At the ML-HSE06 level, antisite tellurium on the rubidium sublattice (Te_{Rb}) in Rb₂PtTeO₅ [Cmcm] (remark: further charges may be stable) shows a charge-state transition level (-/0) referenced to the VBM of 2.2 eV.
According to ML-r²SCAN with HSE06 band edges, a substitutional gallium impurity at the silicon site (Ga_{Si}) in NaSi (sodium silicide) [C2/c] (remark: further charges may be stable) has a charge-state transition level (-/0) referenced to the VBM of 0.7 eV.
At the ML-r²SCAN with HSE06 band edges level, Eu on Hf's site in HfS2 [Fd-3m] (remark: further charges may be stable) shows a charge-state transition level (-/0) referenced to the VBM of 0.4 eV.
According to ML-HSE06, a substitutional magnesium impurity at the cadmium site (Mg_{Cd}) in CdBe₂Se₃ [Fdd2] (remark: further charges may be stable) has a charge-state transition level (-/0) referenced to the VBM of 3.4 eV.
According to ML-r²SCAN with HSE06 band edges, a substitutional aluminum impurity at the germanium site (Al_{Ge}) in Hf₃GeO₈ [P4̄3m] (remark: further charges may be stable) has a charge-state transition level (-/0) referenced to the VBM of 1.0 eV.
According to ML-r²SCAN with HSE06 band edges, a substitutional gallium impurity at the germanium site (Ga_{Ge}) in BaGe₄O₉ (barium tetragermanate) [P321] (remark: further charges may be stable) has a charge-state transition level (-/0) referenced to the VBM of 1.6 eV.
According to ML-r²SCAN with HSE06 band edges, a substitutional cobalt impurity at the germanium site (Co_{Ge}) in lanthanum borogermanate stillwellite [P3₁] (remark: further charges may be stable) has a charge-state transition level (-/0) referenced to the VBM of 2.0 eV.
At the ML-HSE06 level, a substitutional lithium impurity at the zinc site (Li_{Zn}) in AcZn₂Ge₂SbP₄ [P2₁] (remark: further charges may be stable) shows a charge-state transition level (-/0) referenced to the VBM of 0.0 eV.
At the ML-r²SCAN with HSE06 band edges level, a substitutional tin impurity at the bismuth site (Sn_{Bi}) in Y₃BiO₇ [P1̄] (remark: further charges may be stable) shows a charge-state transition level (-/0) referenced to the VBM of 0.9 eV.
According to ML-HSE06, a vacant lithium site (Vac_{Li}) in LiAlSi₂Te₆ [C2/c] (remark: further charges may be stable) has a charge-state transition level (-/0) referenced to the VBM of 0.1 eV.
At the ML-r²SCAN+rVV10 with HSE06 band edges level, Ge vacancy in Ag2GeSe2S [Cmc21] (remark: further charges may be stable) shows a charge-state transition level (-/0) referenced to the VBM of 0.6 eV.
According to ML-HSE06, a substitutional bromine impurity at the selenium site (Br_{Se}) in CaSe (calcium selenide) [Fm3̄m] (remark: further charges may be stable) has a charge-state transition level (-/0) referenced to the VBM of 3.4 eV.
At the ML-HSE06 level, a substitutional potassium impurity at the barium site (K_{Ba}) in BaAg₂SnSe₄ [I222] (remark: further charges may be stable) shows a charge-state transition level (-/0) referenced to the VBM of 0.0 eV.
According to ML-DD-RSH-CAM, a vacant oxygen site (Vac_{O}) in Si₂OS₃ [C2] (remark: further charges may be stable) has a charge-state transition level (-/0) referenced to the VBM of 4.9 eV.
At the ML-HSE06 level, a substitutional strontium impurity at the yttrium site (Sr_{Y}) in Y₂Ge₂O₇ (yttrium pyrogermanate) [Fd3̄m] (remark: further charges may be stable) shows a charge-state transition level (-/0) referenced to the VBM of 0.8 eV.
At the ML-r²SCAN with HSE06 band edges level, interstitial B in KCs2BO3 [Pmmn] (remark: further charges may be stable) shows a charge-state transition level (-/0) referenced to the VBM of 3.8 eV.
At the ML-r²SCAN+rVV10 with HSE06 band edges level, a vacant potassium site (Vac_{K}) in KCdSb [P4/nmm] (remark: further charges may be stable) shows a charge-state transition level (-/0) referenced to the VBM of 0.0 eV.
According to ML-DD-RSH-CAM, a vacant copper site (Vac_{Cu}) in Sr₂CuO₂H [P4/mmm] (remark: further charges may be stable) has a charge-state transition level (-/0) referenced to the VBM of 1.1 eV.
According to ML-HSE06, O vacancy in LuNbO4 [C2/c] (remark: further charges may be stable) has a charge-state transition level (-/0) referenced to the VBM of 4.7 eV.
At the ML-HSE06 level, a substitutional zirconium impurity at the bismuth site (Zr_{Bi}) in BiI₃ (bismuth triiodide) [P3̄1m] (remark: further charges may be stable) shows a charge-state transition level (-/0) referenced to the VBM of 2.6 eV.
At the ML-HSE06 level, a vacant selenium site (Vac_{Se}) in Ba₁₀As₂Se₇ [P2₁/c] (remark: further charges may be stable) shows a charge-state transition level (-/0) referenced to the VBM of 1.9 eV.
At the ML-HSE06 level, a substitutional magnesium impurity at the yttrium site (Mg_{Y}) in YOF (yttrium oxyfluoride) [R3̄m] (remark: further charges may be stable) shows a charge-state transition level (-/0) referenced to the VBM of 1.0 eV.
According to ML-HSE06, C on As's site in AgAsS2 [R-3] (remark: further charges may be stable) has a charge-state transition level (-/0) referenced to the VBM of 0.6 eV.
According to ML-r²SCAN with HSE06 band edges, Li on In's site in Li2InGaS4 [I-4] (remark: further charges may be stable) has a charge-state transition level (-/0) referenced to the VBM of 1.2 eV.